Estimates, from a fitted model

Columns: ML-estimated unit-cell parameter a [nm]; ML-estimated bulk modulus [gigapascals]; ML-estimated mean atomic volume [Å³]
Ni₂Na [Fd3̄m, No. 227], 0.669 100 14.1
Ru₂YbAs₂ [I4/mmm, No. 139], 0.4060 110 17.1
EuNaOF [P4/nmm], 0.3985 61 15.6
Cl13TeO6 [Fm-3c], 1.059 8 25
Cu₃TlMn₄O₁₂ [Im3̄, No. 204], 0.730 210 9.6
GaFeLa [P6̄2m, No. 189], 0.5512 65 21
Ba0.08Ca0.92Cu1.86P2 [I4/mmm], 0.3983 80 16.2
O9Sr3Yb4 [R3], 0.654 120 15.0
In₂Sb₄Se₇ [R3̄m, No. 166], 0.4055 43 27
NiBaCeO₄ [I4/mmm, No. 139], 0.4829 110 14.2
CeAs₃B [Pm3̄m, No. 221], 0.6309 79 19.5
LuCo4.01Ga0.99 [P6/mmm], 0.5068 150 13.8
Mg₃Na₁₀Si₆ [P4₂/mnm, No. 136], 0.732 30 24
Sr₂Nd₀.₆Mn₀.₄MoO₆ [I4/m, No. 87], 0.6295 130 13.6
CeV2H2O6 [P-3m1], 0.4863 100 10.6
NaPd2F5 [P42/nbc], 0.702 49 13.7